{"compound": "Ba₂HoMoO₆", "space_group": "Pm3̄m", "method": "ML-r²SCAN", "imaginary part of the interband dielectric function at 1 eV": 0.201}
{"compound": "La₂RhIrSc₄", "space_group": "Amm2", "method": "ML-r²SCAN", "imaginary part of the interband dielectric function at 1 eV": 34.7}
{"compound": "ErAlGe₃", "space_group": "Fmm2", "method": "ML-r²SCAN", "imaginary part of the interband dielectric function at 1 eV": 43.4}
{"compound": "Sc₃Mn₉Pb₂W₆", "space_group": "Pm3̄m", "method": "ML-r²SCAN", "imaginary part of the interband dielectric function at 1 eV": 39.0}
{"compound": "HfZr2Sb6", "space_group": "P6/mmm", "method": "ML-r²SCAN", "imaginary part of the interband dielectric function at 1 eV": 27.4}
{"compound": "LiAg2", "space_group": "Fd-3m", "method": "ML-r²SCAN", "imaginary part of the interband dielectric function at 1 eV": 22.6}
{"compound": "YIrGaZn₃", "space_group": "Cmcm", "method": "ML-r²SCAN", "imaginary part of the interband dielectric function at 1 eV": 34.7}
{"compound": "CaMn₆Zn", "space_group": "P4/mmm", "method": "ML-r²SCAN", "imaginary part of the interband dielectric function at 1 eV": 29.2}